silver metagermanate (001)/cubic tantalum nitride (100) interface, coincidence cell 2; ML-r²SCAN+rVV10 (remark: this method failed a lab check); work of separation (WoS): 2.8 J/m²
Ag2RhCl5 in Cmcm; ML-DFT (r2SCAN); hole effective mass mh*: 2.0 m_e
amorphous Si91Y9 oxynitride with 30% N; ML-DFT (r2SCAN) (remark: a learned potential made the glass); estimated electronic band gap taking tail states into account: 3.6 eV
Ta in Im-3m, dilute W solute; ML-DFT (r2SCAN); solution enthalpy referenced to the pure solute element: -0.2 eV
GeAsSe(001) deposited on CaIr2P2(10-10); ML-r²SCAN+rVV10 with HSE06 band edges; ΔEv (film relative to the substrate): -1.3 eV
hexagonal Ir3Si3W2 in P-6m2; ML-DFT (r2SCAN); intraband plasma frequency: 3.6 eV
tetragonal BiNi4O8 in P4/mmm; ML-DFT (r2SCAN); intraband plasma frequency: 1.6 eV
hexagonal AlCaGa in P6_3/mmc; ML-DFT (r2SCAN); ΔHf: -0.4 eV per atom
trigonal Br2C2Ge in P-3m1; ML-DFT (r2SCAN); bulk modulus B0: 31 GPa
monoclinic In5K3Na2O10 in Cc; ML-DFT (r2SCAN); ε∞ (r2SCAN): 3.6
monoclinic AlNbO8Sr4 in P2_1/c, Y(Sr) center; ML-hybrid DFT (HSE06) (remark: further charges may be stable); (0/+) CTL above the VBM: 4.0 eV
AlInN2(110) [wurtzite (10-10)]/gallium antimonide (100) interface; ML-r²SCAN+rVV10 (remark: this method failed a lab check); work of separation (WoS): 1.6 J/m²